Crystal & Space group & Method & Result \\
\hline
Y8Rh3Ir2 & Pm & ML-r2SCAN & mean sound speed 2.09 km/s \\
Y3Zr12Ti8Fe3Ni6 & P3m1 & ML-r2SCAN & Debye temperature 324 K \\
Cr3BaSb2(TaO4)6 & P1 & ML-r2SCAN+U shifted to the HSE06 gap & refractive index at long wavelengths 2.14 \\
Tb2S3O12 & C2/c & ML-r2SCAN & electron polaron binding 338 meV \\
MnV2Cu2Ni9Pt4 & P2 & ML-r2SCAN & least unscreened plasma energy over polarisations 2.21 eV \\
NiRh5In4 & P4/mmm & ML-r2SCAN & bulk over shear modulus 2.52 \\
BaO & F-43m & ML-r2SCAN+U & vibrational free energy (1000 K) -401 meV/atom \\
LaAuAl & P63/mmc & ML-r2SCAN & reflectance (550 nm) 54.8 % \\
InGaAsSeS2 & P21 & ML-r2SCAN+rVV10 and r2SCAN & highest polar longitudinal frequency 378 cm-1 \\
Co5Y4Pd & P4/mmm & ML-r2SCAN & plasmonic quality −ε1/ε2 at 633 nm 0.04 \\
Pb12CuIn3 & P4/mmm & ML-r2SCAN & states at the Fermi level 0.490 per eV per atom \\
V4WNi & P4/mmm & ML-r2SCAN & plasmonic quality −ε1/ε2 at 633 nm 0.20 \\
Sr3CaSi4F24 & P-6m2 & ML-r2SCAN & hole mass (in the ab plane) 17.8 m_e \\
Mn5Rh6In & Immm & ML-r2SCAN & sunlight absorbed by an opaque piece 41.2 % \\
Sr2MnZnBi & Cmce & ML-r2SCAN+rVV10 & size of the spin polarisation at Fermi level 0.4 % \\
TaVW4Mo2 & P-4m2 & ML-r2SCAN & spin polarisation at Fermi level -3 % \\